These calculated values have been blurred a little, so none is exact.

Turning to P42/mnm MgSb2O6(100) on F-43m ErNiSb(110) (remark: 4f levels left out), the approximate r2SCAN+rVV10 with HSE06 band edges conduction band offset ΔEc (positive if lower in ErNiSb) amounts to 0.12 eV.
Here the metastable (2+/+) double donor level above the valence band for the oxygen–tin complex (ON–SnGa) in wurtzite GaN (P6_3mc) is given by approximate DFT-HSE06 as about 2.47 eV.
If approximate DFT-r2SCAN is used for N_{i} migration in zinc-blende ZnSe (F-43m, q = 0, unpaired electrons: 1), the resulting 3D migration barrier is about 0.99 eV.
Here the 3D migration barrier for Ge_{i} migration in anatase TiO2 (I4_1/amd, q = +4) is given by approximate DFT-r2SCAN as about 0.76 eV.
The approximate DFT-HSE06 prediction for the pairing energy (isolated defects minus complex) for neutral defects of the calcium–magnesium complex (CaGa–MgGa) in β-Ga2O3 (C2/m) is about 0.38 eV.
